Approximate values from a learned model for possibly hypothetical materials (not calculations):

ZnIr2S5 (P2_1/m) was studied in ML-r2SCAN+rVV10 shifted to the HSE06 gap, where its refractive index at 589 nm for light polarized along c equals 3.7. Fr3V3O8 (P-3m1) was studied in ML-r2SCAN+U shifted to the HSE06 gap, where its refractive index at 589 nm for light polarized along c equals 2.0. Within ML-r2SCAN shifted to the HSE06 gap, I2AgTeH6 (I4/mmm) is found to have a refractive index at 589 nm for light polarized along c of 2.4. C20H11ClN2O2 (P-1) was studied in ML-r2SCAN+rVV10 shifted to the HSE06 gap, where its refractive index at 589 nm for light polarized along c equals 2.0. Within ML-r2SCAN+U shifted to the HSE06 gap, CsNiAsO4 (R-3) is found to have a refractive index at 589 nm for light polarized along c of 1.8. Na4I3Br (Pmn2_1) was studied in ML-r2SCAN shifted to the HSE06 gap + spin-orbit coupling, where its refractive index at 589 nm for light polarized along c equals 1.8. PtV5F24 (P-1) was studied in ML-r2SCAN shifted to the HSE06 gap + spin-orbit coupling, where its refractive index at 589 nm for light polarized along c equals 1.8. CsLiCdTe2 (I-4m2) was studied in ML-r2SCAN+rVV10 shifted to the HSE06 gap, where its refractive index at 589 nm for light polarized along c equals 2.6. Within ML-r2SCAN+U shifted to the HSE06 gap, IrLa2NiO6 (R3) is found to have a refractive index at 589 nm for light polarized along c of 2.2. Within ML-r2SCAN shifted to the HSE06 gap, KReO4 (I4_1/amd) is found to have a refractive index at 589 nm for light polarized along c of 1.8. K3Ag2O4 (Cmcm) was studied in ML-r2SCAN shifted to the HSE06 gap, where its refractive index at 589 nm for light polarized along c equals 2.5. Ba2MnSnO5 (P-42_1m) was studied in ML-r2SCAN+U shifted to the HSE06 gap, where its refractive index at 589 nm for light polarized along c equals 2.0. Within ML-r2SCAN+rVV10 shifted to the HSE06 gap, Li2CdSnSe2Te2 (Fmm2) is found to have a refractive index at 589 nm for light polarized along c of 2.9. SrLaNS (R3m) was studied in ML-r2SCAN shifted to the HSE06 gap, where its refractive index at 589 nm for light polarized along c equals 2.6. Within ML-r2SCAN shifted to the HSE06 gap, CsWTaO6 (Imma) is found to have a refractive index at 589 nm for light polarized along c of 2.2. Within ML-r2SCAN+rVV10 shifted to the HSE06 gap, Ra6Sr3LiBiTe11 (P2_1/c) is found to have a refractive index at 589 nm for light polarized along c of 2.8. Within ML-r2SCAN+U shifted to the HSE06 gap, MgNiMnO(PO4)2 (Pnma) is found to have a refractive index at 589 nm for light polarized along c of 1.9. Within ML-r2SCAN shifted to the HSE06 gap + spin-orbit coupling, BaCa3Cl8 (P4_2/ncm) is found to have a refractive index at 589 nm for light polarized along c of 1.7. Within ML-r2SCAN shifted to the HSE06 gap, RaZr(YO3)2 (R-3c) is found to have a refractive index at 589 nm for light polarized along c of 2.0. Within ML-r2SCAN shifted to the HSE06 gap, Zn2Ga2O5 (R3m) is found to have a refractive index at 589 nm for light polarized along c of 2.0. Rb6Co10GeS13 (Ibam) was studied in ML-r2SCAN shifted to the HSE06 gap, where its refractive index at 589 nm for light polarized along c equals 2.8. Ca2ScTaN4 (Pmn2_1) was studied in ML-r2SCAN shifted to the HSE06 gap, where its refractive index at 589 nm for light polarized along c equals 2.4. Within ML-r2SCAN+U shifted to the HSE06 gap, Cs2Mg2ZrBiF12 (R-3) is found to have a refractive index at 589 nm for light polarized along c of 1.5. Within ML-r2SCAN shifted to the HSE06 gap, LaSF (P4/nmm) is found to have a refractive index at 589 nm for light polarized along c of 2.3. Within ML-r2SCAN shifted to the HSE06 gap, Li4Sc3AlSe8 (R-3m) is found to have a refractive index at 589 nm for light polarized along c of 2.7. Within ML-r2SCAN shifted to the HSE06 gap, AgBeVO4 (C2/c) is found to have a refractive index at 589 nm for light polarized along c of 2.2. Within ML-r2SCAN shifted to the HSE06 gap, La2PbO4 (Cmce) is found to have a refractive index at 589 nm for light polarized along c of 2.2. Within ML-r2SCAN shifted to the HSE06 gap, Sr3ScN3 (P63/m) is found to have a refractive index at 589 nm for light polarized along c of 2.7. Within ML-r2SCAN shifted to the HSE06 gap, Li4CaAs2 (R-3m) is found to have a refractive index at 589 nm for light polarized along c of 3.2. Within ML-r2SCAN shifted to the HSE06 gap, Nd3CoInSe7 (P63) is found to have a refractive index at 589 nm for light polarized along c of 3.0. Fr3LiF4 (C2/m) was studied in ML-r2SCAN shifted to the HSE06 gap, where its refractive index at 589 nm for light polarized along c equals 1.6. Within ML-r2SCAN+U shifted to the HSE06 gap, CaNiMnO(VO4)2 (Pnma) is found to have a refractive index at 589 nm for light polarized along c of 2.3.